Estimated by a model fitted to DFT

{"formula": "monoclinic HfO2", "sg": "P21/c", "case": "Lu_Hf substitutional defect and the Na-on-Hf substitution on neighbouring sites", "xc": "ML-estimated HSE06", "complex binding energy for total charge -4 [eV]": -0.57}